monoclinic La2Se [No. 12] | ML-HSE06 | predicted band gap: 0.00 eV
trigonal HfGa3Os2Pd2 [No. 164] | ML-r2SCAN | resistivity at 300 K: 22.6 μΩ cm
Ti(0001)–single-layer PdSe2 interface | ML-r2SCAN+rVV10 with HSE06 band edges (remark: this method failed a lab check) | electron barrier: 1.20 eV
rhombohedral Li2HgS2 [No. 166], (10-11) face | ML-r2SCAN | ionization potential: 5.51 eV